Surrogate-model predictions

- film of tetragonal Ta2Si(101) on cubic TaN(100): ML-estimated r²SCAN+rVV10 interfacial work of separation 3.59 J m⁻²